compound	space group	functional	static dielectric constant
Np2S5	C2/m	ML-DFT (r2SCAN)	23.5
Na2TiF6	P-3m1	ML-DFT (r2SCAN)	8.3
BaS3	P2_1/m, monoclinic	ML-r²SCAN and r²SCAN+rVV10	9.9
GaSeI	P2_1/c, monoclinic	ML-hybrid DFT (HSE06)	7.5